Estimates, from a fitted model

Columns: ML-estimated ΔH_f [eV/atom]; ML-estimated average atomic volume [Å³/atom]; ML-estimated volume modulus [GPa]; ML-estimated Debye temperature [K]
SeZn$_2$ -0.47 21.0 49.4 234
PTm -1.74 21.8 99 345
Sb$_2$Sr$_3$ -1.14 36.7 34.6 198
PPd -0.49 15.45 136 295
Cr3NiI9Br2 -0.59 32.3 17.0 142
SbSe -0.23 27.4 39.8 191
As$_3$O$_5$ -1.37 15.73 17.6 245
AgO$_5$PZn$_2$ (Pnnm, No. 58) -1.90 12.37 93 342
Co$_{1.6}$Mo$_{0.4}$ (Pmma, No. 51) -0.02 11.68 223 469
BiO$_3$Tb -2.53 15.25 91 288
DyHfO$_6$Ta -3.61 12.38 170 431
Dy$_4$O$_{18}$Rb$_6$Te$_3$ -2.44 15.28 113 414
Co0.97Ni0.03S0.89 -0.51 14.32 113 430
Ge$_2$Pd$_3$S$_8$ -0.41 22.0 20.5 200
BeFeH$_4$ -0.05 6.50 74 669
O$_7$SrV$_2$Zn -2.53 13.37 61 370